Crystal; Space group; Theory; Result
Au2Ag3; No. 194; ML-r2SCAN+rVV10, from the Fermi surface; average plasma frequency ω_p 7.74 eV
CaIr2Ga9; No. 191; ML-r²SCAN; ω_p 3.19 eV
La8As3SeS4; No. 166; ML-r2SCAN+rVV10; ω_p 3.85 eV
Zr2Pt3Si4; Cmce; ML-r²SCAN; ω_p 2.76 eV
MnTa2Se5; No. 63; ML-r2SCAN+rVV10; ω_p 1.47 eV
Ca2Zn7In; P-4m2; ML-r²SCAN; ω_p 6.42 eV
Pd6CoAg; No. 225; ML-r²SCAN; ω_p 5.67 eV
YMgSb; No. 129; ML-r²SCAN; ω_p 3.13 eV
Al2Cu2Ga; C2/m; ML-r²SCAN; ω_p 6.81 eV
Cu4ZnO3; Pmmm; ML-r²SCAN; ω_p 1.37 eV
Am6ZrSn12; No. 129; ML-r²SCAN; ω_p 2.35 eV
Ca5Si3; P63/mcm; ML-r²SCAN; ω_p 1.72 eV
CsBi3Sb2Pd23; No. 193; ML-r²SCAN; ω_p 2.57 eV
Y2Co3Al; No. 166; ML-r²SCAN; ω_p 3.08 eV
Ta2Fe3Pt4; No. 25; ML-r²SCAN; ω_p 3.36 eV
Al2Fe16Cu3Pd3; No. 139; ML-r²SCAN; ω_p 4.91 eV
PdPt12Zn3; No. 123; ML-r²SCAN; ω_p 4.93 eV
Y3ZnS2; No. 63; ML-r2SCAN+rVV10; ω_p 3.06 eV
Na2TiMn3O12; No. 166; ML-r²SCAN; ω_p 0.90 eV
Sr2RhPd4Au3; No. 166; ML-r²SCAN; ω_p 2.67 eV
Ca6ZnGa5; No. 65; ML-r²SCAN; ω_p 5.44 eV
Hf2Au3Ga3; No. 47; ML-r²SCAN; ω_p 5.18 eV
BaLa2YRu; No. 123; ML-r²SCAN; ω_p 2.79 eV
Sr4Ca12Sc12PdRh3; No. 166; ML-r²SCAN; ω_p 1.67 eV
Cr4ZnInN2; P-6m2; ML-r²SCAN; ω_p 1.96 eV
BaMg6Ga2Cu3Ru3; No. 44; ML-r²SCAN; ω_p 3.45 eV
Ba6Pr8Zn21Ga2Pt2; P4/nmm; ML-r²SCAN; ω_p 2.18 eV
Mg2Pt3Cr; No. 164; ML-r²SCAN; ω_p 3.70 eV
LaSc9Ga4Pd2; No. 123; ML-r²SCAN; ω_p 2.33 eV
Sr2Pt4Zn3Ge; No. 115; ML-r²SCAN; ω_p 4.11 eV
La3Y3Ag4Au2; No. 129; ML-r²SCAN; ω_p 3.84 eV
Ba6Rh2CuAg; No. 146; ML-r²SCAN; ω_p 1.89 eV